Approximate values from a learned model for real and hypothetical materials (not calculations):

LiBr3·H2O (space group P63/mcm, #193) | ML-r2SCAN | mh* 1.5 m0